Estimates, from a fitted model

# ML-estimated band gap [electronvolts]; ML-estimated thermal conductivity [W/(m K)]; ML-estimated hardness [HV]
In0.04Ga0.96N, 3.10 52 1559
P4Ag2O11, 4.86 2.0 351
F2MoO2, 3.88 2.5 228
Ni2PN3 (P63mc), 2.16 18 1433
CuN4O0.12S3.88Cl2 (Pnma), 2.10 2.0 135
Ho0.6Ce1.4CaS4, 2.06 1.3 295
EuTaNO2, 1.43 4.4 1273
InMnTe7Y3, 0.81 0.9 219
Mg0.34Mn0.66SiN2, 3.71 9 1479
AgEuS3Tb, 1.92 1.2 199
W0.85Mo0.15Se2, 1.61 24 425
Br8Cl2CuI2N2, 1.83 0.70 80
Ga4Bi3S10, 1.84 1.1 193
AsHgSe3Tl, 1.58 0.36 57
Li3N3PdSr, 1.16 4.4 502
O4S4Tb4Ti, 0.97 1.7 578
Cd2TaBiO6, 2.81 1.3 548
AlScSr2Te5, 1.36 0.79 218
BiIO2Zn, 2.79 1.1 221
Cl4I2Rb2Zr, 2.87 0.62 82
La2.94Ce0.06Ga0.5GeS7, 2.58 1.1 395
AgBiPbSe4, 0.51 0.43 86
Tb3Zn0.25Mg0.25SiS7, 2.70 1.1 474
Nd1.88Gd0.12O3, 4.90 2.6 703